Estimates for ideal, clean interfaces

{"formula": "Fd-3m MgAl2O4(110) on P-43m Cu3VSe4(110)", "xc": "ML-estimated r²SCAN+rVV10", "work of separation [J m⁻²]": 1}
{"formula": "rhombohedral LaAlO₃ (011̄2) with a cubic La (100) overlayer", "xc": "ML-estimated r²SCAN+rVV10", "remark": "this method failed a lab check: work of separation", "work of separation [J m⁻²]": 1.48}